Learned estimates of DFT results for materials that may not exist.

ML-hybrid DFT (HSE06) run on AgBiCa2AsBr5 [P3m1] finished: predicted E_g^SOC = 1.36 eV
ML-hybrid DFT (HSE06) run on ScCuBaTe2S [Cmcm] finished: predicted E_g^SOC = 0.86 eV
ML-hybrid DFT (HSE06) run on Zr3Mg2O8 [C2/m] finished: predicted E_g^SOC = 5.23 eV
ML-r²SCAN+U run on W5Na7O16 [P-1] finished: predicted E_g^SOC = 1.16 eV
ML-hybrid DFT (HSE06) run on Mg38PbO39 [I4/m] finished: predicted E_g^SOC = 4.03 eV
ML-hybrid DFT (HSE06) run on Mg4Sb2WO12 [P-1] finished: predicted E_g^SOC = 4.29 eV
ML-hybrid DFT (HSE06) run on C13H11ClO5 [P-1] finished: predicted E_g^SOC = 3.46 eV
ML-r²SCAN+rVV10 run on ZnRbBr3 [Pm-3m] finished: predicted E_g^SOC = 1.01 eV